Machine-learning estimates, not calculations

Compound & Symmetry & Case & Theory & Remark & Result \\
\hline
2H-MoS$_2$ & No. 194 & Te–Cu complex (Te$_{S}$–Cu$_{i}$) & surrogate DFT-HSE06 & shallow levels aren't counted & (1+/0) level relative to the valence band maximum 1.2 eV \\
GaN & - & defect pair of interstitial F and interstitial vanadium & ML-predicted DFT-HSE06 & shallow levels aren't counted & (1+/0) level relative to the valence band maximum 2.56 eV \\
monoclinic O$_2$Zr & - & Ge–Si complex (Ge$_{Zr}$–Si$_{Zr}$) & ML-DFT-HSE06 & shallow levels aren't counted & (1+/0) level relative to the valence band maximum 0.81 eV \\
β-Ga2O3 & C2/m & Cd on Ga's site next to Sn on Ga's site & estimated DFT-HSE06 & shallow levels aren't counted & (1+/0) level relative to the valence band maximum 0.57 eV \\
HfO2 & Pca21 & Nb on Hf's site next to Sn on Hf's site & estimated DFT-HSE06 & shallow levels aren't counted & (0/1-) level relative to the valence band maximum 4.54 eV \\
bixbyite In$_2$O$_3$ & - & Si–K complex (Si$_{O}$–K$_{i}$) & ML-estimated DFT-HSE06 & shallow levels aren't counted & (3+/1+) level relative to the valence band maximum 1.81 eV \\
AlN & - & Be–Ta complex (Be$_{Al}$–Ta$_{Al}$) & estimated DFT-HSE06 & shallow levels aren't counted & (0/1-) level relative to the valence band maximum 4.91 eV \\
Si & - & Pd–K complex (Pd$_{Si}$–K$_{i}$) & ML-estimated DFT-HSE06 & shallow levels aren't counted & (1+/0) level relative to the valence band maximum 0.54 eV \\